Machine-learning estimates for known or invented materials (not simulated directly)

Task: estimate the ML-r2SCAN+rVV10 result for amorphous La93Zr7 oxide (remark: a learned potential made the glass).
Answer: mass per unit volume 6.17 g cm⁻³

Q: What does ML-HSE06 + SOC give for an In₀.₀₆₂₅Al₀.₇₅Ga₀.₁₈₇₅As₀.₇₅P₀.₂₅/InAs₀.₃₇₅P₀.₃₇₅Sb₀.₂₅ heterostructure on InP(110) (remark: this method failed a lab check)?
A: The VBO (In₀.₀₆₂₅Al₀.₇₅Ga₀.₁₈₇₅As₀.₇₅P₀.₂₅ − InAs₀.₃₇₅P₀.₃₇₅Sb₀.₂₅) is -0.68 eV.

Q: What does ML-r2SCAN with hybrid band edges give for an a-Ta₂Zr₂O₉ gate dielectric on GaN (remark: a learned potential made the glass; this method failed a lab check)?
A: The CBO (Ta₂Zr₂O₉ − GaN) is 1.32 eV.

Task: estimate the ML-r2SCAN+rVV10 with HSE06 band edges result for Ti(0001) on a BeAl₂O₄(100) (olivine structure) substrate.
Answer: n-type Schottky barrier 4.00 eV